amorphous Ag0.12Sb0.05Te0.83; ML-r2SCAN+rVV10 (remark: a learned potential made the glass); formation energy: 0.09 eV/atom
amorphous Sb26Se69Te5; ML-r2SCAN+rVV10 (remark: a learned potential made the glass); formation energy: -0.07 eV/atom
Sb impurity in Cu at T = 800 K; ML-r2SCAN; grain boundary segregation free energy: -0.71 eV
monoclinic BiSbTe3 (space group P21/m, No. 11); ML-r2SCAN+rVV10; formation energy from the elements: -0.17 eV/atom